ML-r²SCAN+rVV10 on a learned potential's paths predicts that Bi(i) migration in orthorhombic BiSnIn4 (space group Pmmn) (path: the easiest) has an activation barrier for hopping of 0.20 eV.